{"formula": "CaHf0.5Ti0.5O3/Ba0.5Sr0.5TiO3 on PbSnO3(001)", "xc": "an ML model of a dielectric-dependent hybrid + SOC", "remark": "this method failed a lab check", "electron barrier from the first layer into the second [eV]": -0.99}